# Output of a DFT surrogate for materials that may not exist (not simulated directly)

Calculations on the CaZrxSn1−xO3 (x = 0.75)–SrxPb1−xZrO3 (x = 0.5) heterointerface, pseudomorphic on SrTiO3(001) with an ML model of a dielectric-dependent hybrid + SOC (remark: this method failed a lab check) yield an electron barrier from CaZr0.75Sn0.25O3 into Sr0.5Pb0.5ZrO3 of -1.05 eV.
With an ML model of a dielectric-dependent hybrid + SOC, we obtain for the β-AlxIn1−xGaO3 (x = 0.75)–β-Al0.75In0.5Ga0.75O3 heterointerface, pseudomorphic on β-Al0.5In0.5GaO3(001) (remark: this method failed a lab check) an electron barrier from β-Al0.75In0.25GaO3 into β-Al0.75In0.5Ga0.75O3 of -0.29 eV.
With an ML model of a dielectric-dependent hybrid + SOC, we obtain for β-AlIn0.25Ga0.75O3/β-In0.25Ga1.75O3 on β-Al0.25In0.25Ga1.5O3(010) (remark: this method failed a lab check) an electron barrier from β-AlIn0.25Ga0.75O3 into β-In0.25Ga1.75O3 of -0.82 eV.
Calculations on the BaxPb1−xSnO3 (x = 0.5)–BaSnxTi1−xO3 (x = 0.25) heterointerface, pseudomorphic on Ba0.5Pb0.5SnO3(001) with an ML model of a dielectric-dependent hybrid + SOC (remark: this method failed a lab check) yield an electron barrier from Ba0.5Pb0.5SnO3 into BaSn0.25Ti0.75O3 of 0.42 eV.
Calculations on the β-(AlxGa1−x)2O3 (x = 0.375)–β-(AlxGa1−x)2O3 (x = 0.625) heterointerface, pseudomorphic on β-In0.5Ga1.5O3(−201) with an ML model of a dielectric-dependent hybrid + SOC (remark: this method failed a lab check) yield an electron barrier from β-Al0.75Ga1.25O3 into β-Al1.25Ga0.75O3 of 0.43 eV.
With an ML model of a dielectric-dependent hybrid + SOC, we obtain for the β-Ga2O3–β-Al0.25In0.5Ga1.25O3 heterointerface, pseudomorphic on β-Al0.25Ga1.75O3(010) (remark: this method failed a lab check) an electron barrier from β-Ga2O3 into β-Al0.25In0.5Ga1.25O3 of -0.34 eV.
With an ML model of a dielectric-dependent hybrid + SOC, we obtain for SrSnO3/LaSc0.5Y0.5O3 on K0.5Na0.5NbO3(001) (remark: this method failed a lab check) an electron barrier from SrSnO3 into LaSc0.5Y0.5O3 of 2.82 eV.
Calculations on NaTa0.75Nb0.25O3/NaSbO3 on SrTiO3(001) with an ML model of a dielectric-dependent hybrid + SOC (remark: this method failed a lab check) yield an electron barrier from NaTa0.75Nb0.25O3 into NaSbO3 of -1.26 eV.
Calculations on β-In0.25Ga1.75O3/β-Al1.5Ga0.5O3 on β-Ga2O3(010) with an ML model of a dielectric-dependent hybrid + SOC (remark: this method failed a lab check) yield an electron barrier from β-In0.25Ga1.75O3 into β-Al1.5Ga0.5O3 of 1.69 eV.
Calculations on the β-Al1.5In0.25Ga0.25O3–β-AlInxGa1−xO3 (x = 0.25) heterointerface, pseudomorphic on β-Al0.75Ga1.25O3(−201) with an ML model of a dielectric-dependent hybrid + SOC (remark: this method failed a lab check) yield an electron barrier from β-Al1.5In0.25Ga0.25O3 into β-AlIn0.25Ga0.75O3 of -0.38 eV.
Calculations on the SrxPb1−xHfO3 (x = 0.5)–KTaO3 heterointerface, pseudomorphic on Ba0.5Pb0.5HfO3(001) with an ML model of a dielectric-dependent hybrid + SOC (remark: this method failed a lab check) yield an electron barrier from Sr0.5Pb0.5HfO3 into KTaO3 of -1.51 eV.
With an ML model of a dielectric-dependent hybrid + SOC, we obtain for the SrSnO3–CaSnO3 heterointerface, pseudomorphic on Ba0.5Sr0.5Zr0.5Ti0.5O3(001) (remark: this method failed a lab check) an electron barrier from SrSnO3 into CaSnO3 of 0.22 eV.
With an ML model of a dielectric-dependent hybrid + SOC, we obtain for β-AlIn0.5Ga0.5O3/β-Al1.5Ga0.5O3 on β-Al1.25In0.25Ga0.5O3(−201) (remark: this method failed a lab check) an electron barrier from β-AlIn0.5Ga0.5O3 into β-Al1.5Ga0.5O3 of 1.00 eV.
With an ML model of a dielectric-dependent hybrid + SOC, we obtain for BaTiO3/YIn0.5Lu0.5O3 on SrTiO3(001) (remark: this method failed a lab check) an electron barrier from BaTiO3 into YIn0.5Lu0.5O3 of 2.73 eV.
Calculations on the KxNa1−xSbO3 (x = 0.5)–LaInO3 heterointerface, pseudomorphic on PrScO3(001) with an ML model of a dielectric-dependent hybrid + SOC (remark: this method failed a lab check) yield an electron barrier from K0.5Na0.5SbO3 into LaInO3 of 3.55 eV.
With an ML model of a dielectric-dependent hybrid + SOC, we obtain for the β-(AlxIn1−x)2O3 (x = 0.75)–β-(InxGa1−x)2O3 (x = 0.125) heterointerface, pseudomorphic on β-Al0.75In0.5Ga0.75O3(010) (remark: this method failed a lab check) an electron barrier from β-Al1.5In0.5O3 into β-In0.25Ga1.75O3 of -1.02 eV.